At the ML-r2SCAN+rVV10 level, P-3m1 Co2AlSi2(01-11) on P63mc BeO(0001)A (remark: this method failed a lab check) shows a work of separation W_sep of 1.63 J/m².

At the ML-r2SCAN+rVV10 level, TiPtSn(110)/Bi₂O₂Se(112) (remark: this method failed a lab check) shows a work of separation W_sep of 1.97 J/m².

According to ML-r2SCAN+rVV10, Ti₅Si₄(001)/CaZn₂P₂(0001) (remark: this method failed a lab check) has a work of separation W_sep of 2.08 J/m².

According to ML-r2SCAN+rVV10, P42/nmc ZrO2(100) on Pmmn Ag3Sn(100) (remark: this method failed a lab check) has a work of separation W_sep of 0.93 J/m².